Estimates for ideal, clean interfaces

{"compound": "Pm-3m CsPbBr3(110) on P-4m2 AlGaAs2(112) [zincblende (110)]", "method": "ML-estimated r²SCAN+rVV10", "work of separation [J/m²]": 0.6}
{"compound": "Pm-3m TmMg(110) on F-43m YNiBi(110)", "method": "ML-estimated r²SCAN+rVV10", "remark": "this method failed a lab check: work of separation", "work of separation [J/m²]": 2.2}
{"compound": "Ru(0001)/Ni3B(001) interface", "method": "ML-estimated r²SCAN+rVV10", "work of separation [J/m²]": 5}
{"compound": "Pm-3m HoRh(110) on P4/mbm Ta3B2(111)", "method": "ML-estimated r²SCAN+rVV10", "work of separation [J/m²]": 3.7}
{"compound": "Fm-3m CdF2(110) on Fd-3m La2Zr2O7(110)", "method": "ML-estimated r²SCAN+rVV10", "work of separation [J/m²]": 1.3}
{"compound": "YPt3(110)/CuSbS2(001) interface", "method": "ML-estimated r²SCAN+rVV10", "remark": "this method failed a lab check: work of separation", "work of separation [J/m²]": 2.2}
{"compound": "TiS2(0001)/Na2S(111) interface", "method": "ML-estimated r²SCAN+rVV10", "work of separation [J/m²]": 0.4}
{"compound": "PtSb(10-10)/AlB2-type YSi2(10-11) interface", "method": "ML-estimated r²SCAN+rVV10", "work of separation [J/m²]": 1.3}
{"compound": "P4/nmm ZrS(001) on Pnma TiSi(110)", "method": "ML-estimated r²SCAN+rVV10", "work of separation [J/m²]": 0.9}
{"compound": "Mg(0001)/TaSi2(0001) interface", "method": "ML-estimated r²SCAN+rVV10", "work of separation [J/m²]": 2.1}
{"compound": "Ni3Ge(100)/Mo2N(001) interface", "method": "ML-estimated r²SCAN+rVV10", "work of separation [J/m²]": 4}
{"compound": "Hf5Ge3(0001)/Tb(0001) interface", "method": "ML-estimated r²SCAN+rVV10", "work of separation [J/m²]": 3.1}
{"compound": "Ru(0001)/GaS(0001) interface", "method": "ML-estimated r²SCAN+rVV10", "remark": "this method failed a lab check: work of separation", "work of separation [J/m²]": 1.2}
{"compound": "Fe(110) on top of NbSi2(11−21) (C40 type)", "method": "ML-estimated r²SCAN+rVV10", "remark": "this method has passed no lab check, and failed one on pairs that react", "work of separation [J/m²]": 4.1}
{"compound": "K(100)/K3OI(100) interface", "method": "ML-estimated r²SCAN+rVV10", "remark": "this method failed a lab check: work of separation", "work of separation [J/m²]": 0.4}
{"compound": "Imm2 Cu2GeTe3(101) on Fd-3m C(110)", "method": "ML-estimated r²SCAN+rVV10", "remark": "this method failed a lab check: work of separation", "work of separation [J/m²]": 2.3}
{"compound": "F-43m BP(111)A on P-6m2 GaSe(0001)", "method": "ML-estimated r²SCAN+rVV10", "work of separation [J/m²]": 0.3}
{"compound": "Mg(0001)/WSi2(001) interface", "method": "ML-estimated r²SCAN+rVV10", "work of separation [J/m²]": 2.1}
{"compound": "Fm-3m TiC(100) on P3121 B2O3(01-11)", "method": "ML-estimated r²SCAN+rVV10", "remark": "this method failed a lab check: work of separation", "work of separation [J/m²]": 0.4}
{"compound": "Ti2AlC(0001)/tetragonal ZrO2(101) interface", "method": "ML-estimated r²SCAN+rVV10", "remark": "this method failed a lab check: work of separation", "work of separation [J/m²]": 2.5}
{"compound": "Os(0001) on KTaO3(110) (cubic perovskite structure)", "method": "ML-estimated r²SCAN+rVV10", "remark": "this method failed a lab check: a work of adhesion's change between two substrates", "work of separation [J/m²]": 1}
{"compound": "C2/m Hf2Te(001) on Fd-3m PrPt2(100)", "method": "ML-estimated r²SCAN+rVV10", "work of separation [J/m²]": 2}
{"compound": "SiO2(101) [I-42d]/CaCd2Sb2(01-11) interface", "method": "ML-estimated r²SCAN+rVV10", "work of separation [J/m²]": 2.1}
{"compound": "P213 PdGa(110) on Fm-3m TiN(100)", "method": "ML-estimated r²SCAN+rVV10", "work of separation [J/m²]": 1.6}
{"compound": "Ta2B(101)/As(0001) interface", "method": "ML-estimated r²SCAN+rVV10", "work of separation [J/m²]": 2.7}
{"compound": "Ni2In3(0001)/GaP(100) interface", "method": "ML-estimated r²SCAN+rVV10", "remark": "this method failed a lab check: work of separation", "work of separation [J/m²]": 1.6}
{"compound": "La(001) on ZrSi(111) (FeB structure)", "method": "ML-estimated r²SCAN+rVV10", "remark": "this method has passed no lab check, and failed one on pairs that react", "work of separation [J/m²]": 2.3}
{"compound": "NbAs(001)/PtS(101) interface", "method": "ML-estimated r²SCAN+rVV10", "remark": "this method failed a lab check: work of separation", "work of separation [J/m²]": 3.5}
{"compound": "Ni(001) on Mo2N(100) (anti-anatase structure)", "method": "ML-estimated r²SCAN+rVV10", "remark": "this method has passed no lab check, and failed one on pairs that react", "work of separation [J/m²]": 3.9}
{"compound": "AlB2(10-12)/Ti5Se4(110) interface", "method": "ML-estimated r²SCAN+rVV10", "work of separation [J/m²]": 1.3}
{"compound": "Os(10-11)/CuCl(110) interface", "method": "ML-estimated r²SCAN+rVV10", "remark": "this method failed a lab check: work of separation", "work of separation [J/m²]": 2.2}
{"compound": "ZnCr2O4(100)/PtAs2(100) interface", "method": "ML-estimated r²SCAN+rVV10", "work of separation [J/m²]": 1.8}